Surrogate-model predictions

Compound; Symmetry; System; Theory; Remark; Result
crystalline InGaZnO4, with Ga and Zn ordered in rows; -; Al on In's site next to a vacancy of O; ML-HSE06; shallow levels aren't counted; +2/0 thermodynamic level (from VBM) 2.76 eV
silicon; -; single Fe interstitial directly beside interstitial Cr; ML-predicted HSE06; -; binding energy associated with Cr_i(+1) + Fe_i(0) → Cr_i–Fe_i(+1) 0.45 eV
α-quartz SiO2; -; lithium in place of one silicon atom paired with an iron atom at an interstitial site; estimated HSE06; -; association energy for Li_Si(0) + Fe_i(+1) → Li_Si–Fe_i(+1) 4.28 eV
HfO2; Pca21; diffusing N interstitials with charge +1, polar orthorhombic; ML-estimated r2SCAN; -; hopping barrier for long-range diffusion 1.12 eV
hexagonal La2O3; P-3m1; Cl atom occupying an O site next to a S atom occupying an O site; ML-predicted HSE06; -; binding energy for Cl_O(+1) + S_O(+4) → Cl_O–S_O(+5) 0.07 eV
theta-Al2O3; -; vacant O site next to Sr at a site normally held by Al; surrogate HSE06; -; binding energy with pair and constituents neutral 3.96 eV
diamond-cubic Ge; Fd-3m; K_Ge-O_i complex; surrogate HSE06; -; binding energy in the neutral charge state 0.92 eV
WS2; -; Br_i in the +1 charge state, bulk 2H; ML-estimated HSE06; -; migration barrier 0.77 eV